Approximate values: calculated results with some random noise added.

The predicted binding energy (neutral defects, energy cost of separating the pair) for the complex formed by a Mg vacancy and Ti at the Mg position (V_Mg–Ti_Mg) in MgO, using approximate hybrid DFT (HSE06), is 8.21 eV.
Evaluating the binding energy (neutral defects, energy cost of separating the pair) for the complex formed by Sn at the Ge position and C at the Si position (Sn_Ge–C_Si) in zinc blende Si0.5Ge0.5 (F-43m, chemically ordered alloy) (remark: C_Si–Sn_Ge(0) can rearrange into a lower defect; C_Si(0) can rearrange into a lower defect; Sn_Ge(0) can rearrange into a lower defect) with approximate hybrid DFT (HSE06) gives 0.05 eV.
With the approximate hybrid DFT (HSE06) functional, the binding energy (neutral defects, energy cost of separating the pair) for the complex formed by the Li interstitial and P at the N position (Li_i–P_N) in GaN works out to about 1.0 eV.
With the approximate hybrid DFT (HSE06) functional, the binding energy (neutral defects, energy cost of separating the pair) for the complex formed by the H interstitial and As at the Si position (H_i–As_Si) in 4H-SiC works out to 2.5 eV.
Approximate hybrid DFT (HSE06) binding energy (neutral defects, energy cost of separating the pair) for the complex formed by Si at the Ge position and Al at the Ge position (Si_Ge–Al_Ge) in argutite (GeO2): about -0.02 eV.
With the approximate hybrid DFT (HSE06) functional, the binding energy (neutral defects, energy cost of separating the pair) for interstitial H next to interstitial O in β-Si3N4 (P63/m) works out to about 3.62 eV.
This section concerns the complex formed by Zr at the In position and C at the O position (Zr_In–C_O) in bixbyite In2O3 (Ia-3), whose binding energy (neutral defects, energy cost of separating the pair) in approximate hybrid DFT (HSE06) is about 0.1 eV.
With the approximate hybrid DFT (HSE06) functional, the binding energy (neutral defects, energy cost of separating the pair) for the complex formed by Zn at the Ga position and Si at the Ga position (Zn_Ga–Si_Ga) in GaAs works out to about 1.9 eV.
For a system consisting of the complex formed by Ta at the Hf position and S at the O position (Ta_Hf–S_O) in baddeleyite-type HfO2 (remark: a level of S_O–Ta_Hf may be missing), the approximate hybrid DFT (HSE06) binding energy (neutral defects, energy cost of separating the pair) is -0.22 eV.
